Machine-learning estimates, not calculations

We ran surrogate r2SCAN+rVV10 on a cubic Bi2Ru2O7(111)/orthorhombic Cu3AsS4(010) junction (remark: this method failed a lab check: work of separation) and found that its ideal work of separation is 1.1 J/m^2.

We ran surrogate r2SCAN+rVV10 on a hexagonal YSi2(10-11)/cubic YRh2(100) junction and found that its ideal work of separation is 3.57 J/m^2.

We ran surrogate r2SCAN+rVV10 on a cubic PtP2(100)/tetragonal AlGaAs2(100) [zincblende (110)] junction and found that its ideal work of separation is 1.65 J/m^2.

When I41/amd Mo2N(001) on I4/mmm Hf3Te2(001) is calculated with surrogate r2SCAN+rVV10, the ideal work of separation is 0.95 J/m^2.

When a cubic TmTl(100)/cubic ScSb(100) junction is calculated with surrogate r2SCAN+rVV10, the ideal work of separation is 1.74 J/m^2.

When a cubic YbIn(110)/cubic ScNi2(111) junction is calculated with surrogate r2SCAN+rVV10, the ideal work of separation is 2.85 J/m^2.

We ran surrogate r2SCAN+rVV10 on a cubic VRh3(111)/monoclinic TaTe2(20-1) junction and found that its ideal work of separation is 1.8 J/m^2.

We ran surrogate r2SCAN+rVV10 on a cubic Co(111)/hexagonal LaGa2(10-12) junction and found that its ideal work of separation is 2.66 J/m^2.

When a cubic HoRh(110)/rhombohedral NaTmS2(10-14) junction is calculated with surrogate r2SCAN+rVV10 (remark: this method failed a lab check: work of separation), the ideal work of separation is 1.4 J/m^2.

We ran surrogate r2SCAN+rVV10 on an orthorhombic RuB2(001)/trigonal SiO2(10-10) junction (remark: this method failed a lab check: work of separation) and found that its ideal work of separation is 2.28 J/m^2.

When a cubic Al(100)/tetragonal CdSnAs2(100) junction is calculated with surrogate r2SCAN+rVV10 (remark: this method failed a lab check: work of separation), the ideal work of separation is 0.92 J/m^2.

When Nb(110) on NbSi2(0001) (C40 structure) is calculated with surrogate r2SCAN+rVV10 (remark: this method has passed no lab check, and failed one on pairs that react), the ideal work of separation is 4.57 J/m^2.

We ran surrogate r2SCAN+rVV10 on a tetragonal FePt(101)/orthorhombic InGaN2(100) [wurtzite (11-20)] junction (remark: this method failed a lab check: work of separation) and found that its ideal work of separation is 1.85 J/m^2.

When a cubic YIr2(111)/cubic Ni(111) junction is calculated with surrogate r2SCAN+rVV10, the ideal work of separation is 3.58 J/m^2.

We ran surrogate r2SCAN+rVV10 on La(111) deposited on C-ended WC(0001) (remark: this method has passed no lab check, and failed one on pairs that react) and found that its ideal work of separation is 5.26 J/m^2.

When a cubic La(100)/cubic HfW2(110) junction is calculated with surrogate r2SCAN+rVV10, the ideal work of separation is 3.33 J/m^2.

When Im-3m Ta(100) on Fd-3m La2Sn2O7(100) is calculated with surrogate r2SCAN+rVV10 (remark: this method failed a lab check: work of separation), the ideal work of separation is 3.42 J/m^2.

We ran surrogate r2SCAN+rVV10 on an orthorhombic Sb2Se3(101)/cubic AlP(110) junction and found that its ideal work of separation is 0.88 J/m^2.

We ran surrogate r2SCAN+rVV10 on an orthorhombic BeO2H2(001)/SiC(110) (F-43m) junction and found that its ideal work of separation is 2.86 J/m^2.

When a cubic NdSe(100)/trigonal MgI2(0001) junction is calculated with surrogate r2SCAN+rVV10 (remark: this method failed a lab check: work of separation), the ideal work of separation is 0.31 J/m^2.

We ran surrogate r2SCAN+rVV10 on Ir(001) deposited on α-silicon nitride-type Si3N4(10−10) (remark: this method failed its lab check) and found that its ideal work of separation is 3.17 J/m^2.

When a cubic ErSb(100)/tetragonal ZnAl2Te4(100) junction is calculated with surrogate r2SCAN+rVV10 (remark: this method failed a lab check: work of separation), the ideal work of separation is 0.37 J/m^2.

When Pbcn W2C(111) on P21 Te2O5(100) is calculated with surrogate r2SCAN+rVV10 (remark: this method failed a lab check: work of separation), the ideal work of separation is 3.63 J/m^2.

We ran surrogate r2SCAN+rVV10 on a trigonal Zr5Te6(10-10)/cubic SrF2(111) junction (remark: this method failed a lab check: work of separation) and found that its ideal work of separation is 0.56 J/m^2.